Values estimated by a neural network for possibly hypothetical materials (not simulated directly)

[ML-r2SCAN meta-GGA] TiSeO3F2 (space group P312): conduction-band polaron binding energy = 355 meV
[ML-r2SCAN meta-GGA] TiTaMoMn (space group P4mm): absorptive part of the interband relative permittivity at 0.5 eV = 89